Properties predicted by machine learning for known or invented materials (not first-principles results):

ordered CdTe0.75Se0.25 (No. 215), cadmium diffusion via vacancies, ion charge: 2, path: the easiest
functional: ML-r²SCAN+rVV10 on a learned potential's paths
Em: 0.87 eV

In0.4375Ga0.5625Sb/Al0.5625Ga0.4375P0.3125Sb0.6875 on InAs(001)
functional: ML-HSE06 with spin–orbit coupling
remark: this method failed a lab check
ΔEc (Al0.5625Ga0.4375P0.3125Sb0.6875 relative to In0.4375Ga0.5625Sb): 0.22 eV

Th2H2TeS2 (No. 166)
functional: ML-r²SCAN+rVV10
estimated bandgap energy: 2.62 eV

ScPt2B (scandium platinum boride) (No. 180), platinum hopping between interstitial positions, path: the easiest
functional: ML-r²SCAN on a learned potential's paths
Em: 0.53 eV

SrNi2F8 (C2)
functional: ML-r²SCAN+U
remark: without LO-TO splitting
top zone-centre optical mode: 644 cm^-1

R-3m KDyS2(0001) on C2/c LaNbO4(010)
functional: ML-r²SCAN+rVV10
remark: this method failed a lab check
ideal work of separation (W_sep): 0.25 J/m²

In0.125Ga0.875As0.125Sb0.875–In0.9375Al0.0625As0.625P0.375 heterointerface, pseudomorphic on In0.25Ga0.75Sb(001)
functional: ML-HSE06 with spin–orbit coupling
remark: this method failed a lab check
ΔEv (In0.125Ga0.875As0.125Sb0.875 relative to In0.9375Al0.0625As0.625P0.375): 0.56 eV

Ru2InAl (Fm-3m)
functional: ML-r2SCAN
compression modulus: 202 GPa